Estimates, from a fitted model

For each compound: ML-estimated C44 [GPa]; ML-estimated energy of formation [eV per atom]; ML-estimated linear thermal expansion coefficient [×10⁻⁶ K⁻¹]; ML-estimated average volume per atom [Å³]; ML-estimated shear modulus G [GPa]
CsH2O4Ta = 13.7, -2.2, 20, 14.7, 16.1
CoCrPt = 134, -0.14, 12, 13.0, 105
BaBrLaO5Y2 = 37.7, -3.6, 13, 17.8, 44.8
GdGe2Ho4Ni = 37.1, -0.75, 12, 24, 36.7
HfCuF6 = 23.8, -3.2, 16, 14.7, 21.0
Mo0.95Cr0.05C = 226, -0.20, 5.4, 10.3, 228
Hf0.15Zr0.85As0.96 = 88, -1.3, 10, 19.8, 68
Ga3Yb = 48.8, -0.47, 19, 19.1, 40.3
SrSi3 = 40.3, -0.29, 14, 21, 39.8
CoPtRh = 112, -0.08, 12, 13.4, 97
NiRhTa = 117, -0.44, 8, 14.0, 100
Al2Fe3Ni5 = 113, -0.31, 13, 11.9, 62
ScI3 = 7.1, -1.4, 25, 38, 9.2
CuB2.111O2.111 = 32.8, -1.5, 12, 11.1, 36.5
Fe2Mg = 50, 0.02, 13, 14.2, 51
As2F15MnTl3 = 8.5, -2.3, 24, 16.4, 9.4
FePb3Br3F6 = 13.9, -1.9, 20, 19.9, 14.5
Al2O12Si3Zn3 = 90, -2.9, 6.3, 9.5, 88
DyPt4Si = 74, -0.9, 9, 16.8, 73
GaO4V = 50, -2.3, 7.5, 11.9, 54
Ni0.15Pt0.85 = 97, -0.01, 10, 14.5, 76
CuNiOSe = 19.4, -0.61, 11, 14.3, 25.0
CuFI = 11.3, -0.9, 21, 21, 12.8
TaFe1.29V0.71 = 86, -0.15, 8, 13.8, 96